1. HfGa (space group P2_13), vacant hafnium site, in the growth limit that most favours this defect: ML-r²SCAN with HSE06 band edges (remark: further charges may be stable) formation energy with Fermi level at valence band top (charge 0) 2.55 eV
2. ZnTa2O6 (space group P42/mnm), interstitial O, in the growth that favours it most: ML-r²SCAN with HSE06 band edges (remark: further charges may be stable) formation energy with Fermi level at valence band top (charge 0) 2.96 eV
3. GeTi (space group F-43m), titanium antisite on the germanium site, in the growth limit that most favours this defect: ML-r²SCAN with HSE06 band edges (remark: further charges may be stable) formation energy with Fermi level at valence band top (charge 0) 2.17 eV
4. BaSr2As2 (space group P-3m1), cobalt-for-strontium substitution, in the growth limit that most favours this defect: ML-r²SCAN+rVV10 with HSE06 band edges (remark: further charges may be stable) formation energy with Fermi level at valence band top (charge 0) 2.18 eV
5. HfO2 (hafnium(IV) oxide) (space group R-3m), zirconium-for-hafnium substitution, in the growth limit that most favours this defect: ML-r²SCAN+rVV10 with HSE06 band edges (remark: further charges may be stable) formation energy with Fermi level at valence band top (charge 0) 0.33 eV
6. YZnAsO (space group P4/nmm), chlorine-for-oxygen substitution, in the growth limit that most favours this defect: ML-r²SCAN with HSE06 band edges (remark: further charges may be stable) formation energy with Fermi level at valence band top (charge 0) 2.91 eV
7. BeHg2Cd2S5 (space group I-4m2), Cd vacancy, in the growth that favours it most: ML-r²SCAN+rVV10 with HSE06 band edges (remark: further charges may be stable) formation energy with Fermi level at valence band top (charge 0) 1.84 eV
8. Ir2Se3 (iridium sesquiselenide) (space group R-3c), vacant iridium site, in the growth limit that most favours this defect: ML-r²SCAN+rVV10 with HSE06 band edges (remark: further charges may be stable) formation energy with Fermi level at valence band top (charge 0) 1.61 eV
9. MgSe2 (space group Pa-3), fluorine-for-selenium substitution, in the growth limit that most favours this defect: ML-r²SCAN with HSE06 band edges (remark: further charges may be stable) formation energy with Fermi level at valence band top (charge 0) 1.92 eV
10. Hg5ZrTi4O15 (space group Cmm2), zirconium antisite on the titanium site, in the growth limit that most favours this defect: ML-r²SCAN with HSE06 band edges (remark: further charges may be stable) formation energy with Fermi level at valence band top (charge 0) 0.05 eV
11. InGeO3 (space group P-31m), chlorine-for-oxygen substitution, in the growth limit that most favours this defect: ML-r²SCAN with HSE06 band edges (remark: further charges may be stable) formation energy with Fermi level at valence band top (charge 0) 1.76 eV
12. Nb2Pt2GaSb (space group I-42d), vacant platinum site, in the growth limit that most favours this defect: ML-r²SCAN with HSE06 band edges (remark: further charges may be stable) formation energy with Fermi level at valence band top (charge 0) 2.40 eV
13. RbLiMoO4 (space group Cc), interstitial H, in the growth that favours it most: ML-r²SCAN with HSE06 band edges (remark: further charges may be stable) formation energy with Fermi level at valence band top (charge 0) 2.17 eV
14. Li2Sr2Sn2Te5 (space group P-3m1), tin antisite on the strontium site, in the growth limit that most favours this defect: ML-r²SCAN+rVV10 with HSE06 band edges (remark: further charges may be stable) formation energy with Fermi level at valence band top (charge 0) 0.07 eV
15. Bi7Ta3O18 (space group P1), titanium-for-tantalum substitution, in the growth limit that most favours this defect: ML-r²SCAN with HSE06 band edges (remark: further charges may be stable) formation energy with Fermi level at valence band top (charge 0) 1.23 eV
16. SrTiSiO5 (space group C2/c), aluminum-for-silicon substitution, in the growth limit that most favours this defect: ML-r²SCAN with HSE06 band edges (remark: further charges may be stable) formation energy with Fermi level at valence band top (charge 0) 1.93 eV
17. Zn2Si2As3P (space group C2), Nb on Si's site, in the growth that favours it most: ML-r²SCAN with HSE06 band edges (remark: further charges may be stable) formation energy with Fermi level at valence band top (charge 0) 2.20 eV
18. ordered GaAs0.875P0.125 (space group F-43m), interstitial hydrogen atom, in the growth limit that most favours this defect: ML-r²SCAN with HSE06 band edges (remark: further charges may be stable) formation energy with Fermi level at valence band top (charge 0) 2.63 eV
19. Cu2CdGeSe3S (space group Cm), arsenic-for-sulfur substitution, in the growth limit that most favours this defect: ML-r²SCAN with HSE06 band edges (remark: further charges may be stable) formation energy with Fermi level at valence band top (charge 0) 1.11 eV
20. ordered W0.5Mo0.5Se2 (space group Cmm2), cobalt-for-tungsten substitution, in the growth limit that most favours this defect: ML-r²SCAN+rVV10 with HSE06 band edges (remark: further charges may be stable) formation energy with Fermi level at valence band top (charge 0) 2.07 eV
21. Si (elemental silicon) (space group P6_3/mmc), nickel substitutional, in the growth limit that most favours this defect: ML-r²SCAN with HSE06 band edges (remark: further charges may be stable) formation energy with Fermi level at valence band top (charge 0) 2.28 eV
22. Mg4Te3Se (space group Pmn21), Te on Mg's site, in the growth that favours it most: ML-r²SCAN+rVV10 with HSE06 band edges (remark: further charges may be stable) formation energy with Fermi level at valence band top (charge 0) 1.76 eV
23. Ba2Hg3F10 (space group Ibam), interstitial F, in the growth that favours it most: ML-r²SCAN with HSE06 band edges (remark: further charges may be stable) formation energy with Fermi level at valence band top (charge 0) 1.12 eV
24. GaAlO3 (space group Pnma), aluminum antisite on the gallium site, in the growth limit that most favours this defect: ML-r²SCAN with HSE06 band edges (remark: further charges may be stable) formation energy with Fermi level at valence band top (charge 0) 0.04 eV
25. ordered ZnTe0.5Se0.5 (space group I-42d), lithium-for-zinc substitution, in the growth limit that most favours this defect: ML-r²SCAN+rVV10 with HSE06 band edges (remark: further charges may be stable) formation energy with Fermi level at valence band top (charge 0) 1.11 eV
26. Y2ZnS4 (space group Pnma), vanadium-for-zinc substitution, in the growth limit that most favours this defect: ML-r²SCAN with HSE06 band edges (remark: further charges may be stable) formation energy with Fermi level at valence band top (charge 0) 0.92 eV
27. TlP (thallium phosphide) (space group P6_3mc), vacant thallium site, in the growth limit that most favours this defect: ML-r²SCAN+rVV10 with HSE06 band edges (remark: further charges may be stable) formation energy with Fermi level at valence band top (charge 0) 2.16 eV
28. FeP4 (iron tetraphosphide) (space group P2_1/c), arsenic-for-phosphorus substitution, in the growth limit that most favours this defect: ML-r²SCAN with HSE06 band edges (remark: further charges may be stable) formation energy with Fermi level at valence band top (charge 0) 0.19 eV
29. Sr2SiO4 (space group P21/c), Al on Si's site, in the growth that favours it most: ML-r²SCAN with HSE06 band edges (remark: further charges may be stable) formation energy with Fermi level at valence band top (charge 0) 1.13 eV
30. Ba2OTe (space group P4/nmm), nitrogen-for-oxygen substitution, in the growth limit that most favours this defect: ML-r²SCAN+rVV10 with HSE06 band edges (remark: further charges may be stable) formation energy with Fermi level at valence band top (charge 0) 1.33 eV
31. arsenopyrite-type FeSbS, chlorine-for-sulfur substitution, in the growth limit that most favours this defect: ML-r²SCAN with HSE06 band edges (remark: further charges may be stable) formation energy with Fermi level at valence band top (charge 0) 1.54 eV
32. InSbSe4 (space group P2_1/c), interstitial hydrogen atom, in the growth limit that most favours this defect: ML-r²SCAN with HSE06 band edges (remark: further charges may be stable) formation energy with Fermi level at valence band top (charge 0) 1.10 eV